RbTi₂O₆ (space group No. 227), neutral V_O defect, O-rich growth conditions / ML-DFT (r2SCAN) / defect formation energy: -0.74 eV
LuCuSn (space group No. 216), neutral V_Sn defect, Sn-rich growth conditions / ML-DFT (r2SCAN) / defect formation energy: 4.18 eV
Ti₂GaC (space group No. 63), neutral V_C defect, C-rich growth conditions / ML-DFT-PBEsol / defect formation energy: 2.91 eV
Pd3CuIn2 (space group P4/mmm), neutral Cu vacancy, Cu-rich / ML-DFT (r2SCAN) / defect formation energy: 0.46 eV
Dy₂OS₂ (space group No. 14), neutral V_Dy defect, Dy-rich growth conditions / ML-DFT (r2SCAN) / defect formation energy: 10.32 eV
Ca₄InGaO₇ (space group No. 194), neutral V_Ca defect, Ca-rich growth conditions / ML-DFT (r2SCAN) / defect formation energy: 8.80 eV
Nb₃Zn₂N (space group No. 213), neutral V_N defect, N-rich growth conditions / ML-DFT (r2SCAN) / defect formation energy: 3.89 eV
Cu4SeO3 (space group Pmn21), neutral O vacancy, O-rich / ML-DFT (r2SCAN) / defect formation energy: 2.07 eV
Ti₂B₃ (space group No. 63), neutral V_B defect, B-rich growth conditions / ML-DFT (r2SCAN) / defect formation energy: 2.89 eV
KMo₃Te₃ (space group No. 176), neutral V_Mo defect, Mo-rich growth conditions / ML-DFT (r2SCAN) / defect formation energy: 1.98 eV
AgNiF₃ (space group No. 148), neutral V_Ni defect, Ni-rich growth conditions / ML-r2SCAN+U / defect formation energy: 4.60 eV
CZGeS (space group No. 31), neutral V_S defect, S-rich growth conditions / ML-hybrid DFT (HSE06) / defect formation energy: 2.26 eV
MgMn(GdO₃)₂ (space group No. 148), neutral V_O defect, O-rich growth conditions / ML-r2SCAN+rVV10 / defect formation energy: 4.29 eV
SrAl₂In (space group No. 59), neutral V_Sr defect, Sr-rich growth conditions / ML-DFT (r2SCAN) / defect formation energy: 2.45 eV
La2PdAu3Al4 (space group P-4m2), neutral Pd vacancy, Pd-rich / ML-DFT (r2SCAN) / defect formation energy: 2.00 eV
Sc₂InN₃ (space group No. 164), neutral V_N defect, N-rich growth conditions / ML-DFT (r2SCAN) / defect formation energy: 2.45 eV
Y₂AlF₉ (space group No. 63), neutral V_Y defect, Y-rich growth conditions / ML-DFT (r2SCAN) / defect formation energy: 16.49 eV
trisodium orthovanadate (space group No. 31), neutral Vac_O defect, O-rich growth conditions / ML-DFT (r2SCAN) / defect formation energy: 5.43 eV
Cu₅Ge₂S₇ (space group No. 9), neutral V_Cu defect, Cu-rich growth conditions / ML-DFT (r2SCAN) / defect formation energy: 0.98 eV
Si₅Sb₄ (space group No. 87), neutral V_Si defect, Si-rich growth conditions / ML-DFT (r2SCAN) / defect formation energy: 1.02 eV
YB₃Ir₃W₁₀ (space group No. 160), neutral V_B defect, B-rich growth conditions / ML-DFT (r2SCAN) / defect formation energy: 2.17 eV
K₂NaAlSb₂ (space group No. 72), neutral V_Na defect, Na-rich growth conditions / ML-r2SCAN+rVV10 / defect formation energy: 1.73 eV
PtGe₂O₆ (space group No. 12), neutral V_O defect, O-rich growth conditions / ML-r2SCAN+D4 / defect formation energy: 3.11 eV
LaAgBi₂ (space group No. 57), neutral V_Ag defect, Ag-rich growth conditions / ML-DFT (r2SCAN) / defect formation energy: 0.40 eV
LuSc₂O₂ (space group No. 166), neutral V_O defect, O-rich growth conditions / ML-DFT (r2SCAN) / defect formation energy: 6.57 eV
Cs₂KSc₃F₁₂ (space group No. 166), neutral V_F defect, F-rich growth conditions / ML-DFT (r2SCAN) / defect formation energy: 6.38 eV
ZrCrZn (space group Pnma), neutral Cr vacancy, Cr-rich / ML-DFT (r2SCAN) / defect formation energy: 1.44 eV
Ba₂SrLa₂Cu₂Ti₃O₁₅ (space group No. 28), neutral V_O defect, O-rich growth conditions / ML-r2SCAN+U / defect formation energy: 0.42 eV
Ba₅Pd₄S₂ (space group No. 71), neutral V_S defect, S-rich growth conditions / ML-DFT (r2SCAN) / defect formation energy: 4.48 eV
BaYbCo4O7 (space group Cc), neutral Ba vacancy, Ba-rich / ML-DFT (r2SCAN) / defect formation energy: 6.93 eV
Ca2Mo3O8 (space group Cm), neutral O vacancy, O-rich / ML-DFT (r2SCAN) / defect formation energy: 4.80 eV
C3S (space group No. 130), neutral V_Si defect, Si-rich growth conditions / ML-DFT (r2SCAN) / defect formation energy: 13.35 eV